Crystal & Space group & System & Functional & Remark & Result \\
\hline
a-In0.72W0.28O1.92 & - & - & ML-r²SCAN with HSE06's shift & a learned potential made the glass; this method failed a lab check & estimated Tauc gap 3.5 eV \\
Al4CrInTi & P6_3/mmc & aluminum–indium anti-site defect pair, charge: 0 & ML-r2SCAN & - & energy to exchange two nearby atoms 0.3 eV \\
Ba3Ni2Zn4 & C2/m & - & ML-r2SCAN & - & plasma frequency 3.2 eV \\
BaFe2La2O7 & I4/mmm & - & ML-r²SCAN+U & - & hole mass 1.2 m_e \\
Ni77La23 amorphous alloy & - & - & ML-r2SCAN & a learned potential made the glass; the modulus is about 15% above a fully relaxed glass's & Young's modulus 69 GPa \\
HfN2Ti (10-14) surface & R-3m & - & ML-RPBE & - & adsorption energy of CO by RPBE -0.7 eV \\
B3Co2Ta (100) surface & Pnma & - & ML-r2SCAN & - & surface energy 3.3 J/m² \\
YB12(111) [Fm-3m]/InSe(0001) [R3m] stack & - & - & ML-r²SCAN+rVV10 & this method failed a lab check & work of separation 0.4 J/m² \\